Machine-learning estimates, not calculations

BeO, Pt on interstitial sites in the +1 charge state, wurtzite
functional: ML-predicted HSE06
activation energy for migration: 0.95 eV

bcc Nb, Sn_Nb-V_Nb pair
functional: ML-r2SCAN
diffusion barrier: 1.04 eV

rock-salt TaC, Te_C bound to a nearest-neighbour C vacancy
functional: ML-estimated r2SCAN
migration energy: 4.66 eV

ZnS (F-43m), vacancy-mediated Ta_Zn (V_Zn partner), q = +1, zinc-blende
functional: ML-r2SCAN
kinetic barrier to long-range diffusion: 1.74 eV